compound & symmetry & case & theory & remark & charge-state transition level (0/−) referenced to the VBM [eV] \\
\hline
cubic calcium fluoride (CaF$_2$) & Fm$\bar{3}$m & Li incorporated on the Ca sublattice & ML-HSE & further charges may be stable & 1.16 \\
triclinic MgGe$_2$O$_5$ & P$\bar{1}$ & O self-interstitial & ML-HSE & further charges may be stable & 2.95 \\
monoclinic Al$_6$Ge$_9$Te$_5$Se$_4$ & C2 & antisite Te on the Al sublattice & ML-r2SCAN+rVV10 with HSE06 band edges & further charges may be stable & 0.49 \\
tetragonal AgHg$_2$GaS$_4$ & I$\bar{4}$2m & P incorporated on the S sublattice & ML-r2SCAN with HSE06 band edges & further charges may be stable & 0.70 \\
monoclinic Au$_2$SiS$_3$ & Cc & S-site vacancy & ML-DD-RSH-CAM & further charges may be stable & 2.06 \\
hexagonal BaSr$_3$Cu$_4$N$_4$ & P6$_3$mc & H interstitial & ML-r2SCAN with HSE06 band edges & further charges may be stable & 1.07 \\
monoclinic ordered Mg$_{0.75}$Zn$_{0.25}$O & Cm & Li incorporated on the Zn sublattice & ML-r2SCAN with HSE06 band edges & further charges may be stable & 1.54 \\
rhombohedral Ba$_3$Al$_3$As$_5$ & R$\bar{3}$c & Co incorporated on the Al sublattice & ML-HSE & further charges may be stable & 0.27 \\
RaV2SeO8 & P3m1 & V on Se's site & ML-r2SCAN with HSE06 band edges & further charges may be stable & 2.94 \\
Cd3BeS4 & P-43m & Ni on Cd's site & ML-HSE & further charges may be stable & 2.23 \\
tetragonal Ag$_2$BeSiSe$_4$ & I$\bar{4}$ & Li incorporated on the Be sublattice & ML-r2SCAN with HSE06 band edges & further charges may be stable & 0.15 \\
monoclinic Rb$_2$LiAlAs$_2$ & Pc & As-site vacancy & ML-r2SCAN+rVV10 with HSE06 band edges & further charges may be stable & 1.60 \\
tetragonal CaAu$_2$O$_4$ & I4$_1$/a & Cl incorporated on the O sublattice & ML-HSE & further charges may be stable & 2.93 \\
BaZnMo2O8 & P-3m1 & Ba on O's site & ML-HSE & further charges may be stable & 4.62 \\
rhombohedral Zn$_3$In$_2$Se$_6$ & R3 & Zn-site vacancy & ML-r2SCAN+rVV10 with HSE06 band edges & further charges may be stable & 0.81 \\
tetragonal Hf$_2$RuPdBi$_2$ & I$\bar{4}$2d & Sn incorporated on the Bi sublattice & ML-HSE & further charges may be stable & 0.01 \\